{"compound": "NiSi2(111) contact to ML BiOCl", "method": "ML-r2SCAN+rVV10", "unrelaxed interfacial cleavage energy [J m-2]": 0.25}
{"compound": "Sc2In3", "space_group": "Fdd2", "method": "ML-DFT-r2SCAN", "predicted bandgap [eV]": 0.00}